Task: estimate the ML-r2SCAN with HSE06's shift result for amorphous Si66P21Li13 oxide (remark: a learned potential made the glass; this method failed a lab check).
Answer: predicted Tauc-plot optical bandgap 7.58 eV

Q: What does ML-r2SCAN with HSE06's shift give for amorphous titanium bismuth tungsten oxide (Bi/(Ti+Bi+W) = 0.24, W/(Ti+Bi+W) = 0.13) (remark: a learned potential made the glass; this method failed a lab check)?
A: The predicted Tauc-plot optical bandgap is 3.75 eV.

Q: What does ML-r2SCAN with HSE06's shift give for a-Te-B (8 at.% B, balance Te) (remark: a learned potential made the glass; this method failed a lab check)?
A: The predicted Tauc-plot optical bandgap is 0.57 eV.

Task: estimate the ML-r2SCAN with HSE06's shift result for a-SiCaON (30.4 at.% Si, 11.8 at.% Ca, 27.7 at.% O and 30 at.% N) (remark: a learned potential made the glass; this method failed a lab check).
Answer: predicted Tauc-plot optical bandgap 5.04 eV

Q: What does ML-r2SCAN with HSE06's shift give for amorphous Al91Ga9 oxide (remark: a learned potential made the glass; this method failed a lab check)?
A: The predicted Tauc-plot optical bandgap is 5.08 eV.

Q: What does ML-r2SCAN with HSE06's shift give for a-AlLaSrON (30.9 at.% Al, 6.7 at.% La, 7.2 at.% Sr, 38.7 at.% O and 16.6 at.% N) (remark: a learned potential made the glass; this method failed a lab check)?
A: The predicted Tauc-plot optical bandgap is 4.24 eV.

Q: What does ML-r2SCAN with HSE06's shift give for amorphous zirconium titanium barium oxide (Ti/(Zr+Ti+Ba) = 0.22, Ba/(Zr+Ti+Ba) = 0.11) (remark: a learned potential made the glass; this method failed a lab check)?
A: The predicted Tauc-plot optical bandgap is 4.53 eV.

Q: What does ML-r2SCAN with HSE06's shift give for amorphous tantalum lanthanum magnesium oxide (La/(Ta+La+Mg) = 0.27, Mg/(Ta+La+Mg) = 0.17) (remark: a learned potential made the glass; this method failed a lab check)?
A: The predicted Tauc-plot optical bandgap is 4.97 eV.